These calculated values have been blurred a little, so none is exact

Calculations on Si on Hf's site next to Y on Hf's site in HfO2 (space group Pca21) with approximate HSE06 hybrid DFT yield a (-1/-3) defect level above the top of the valence band of 5.26 eV.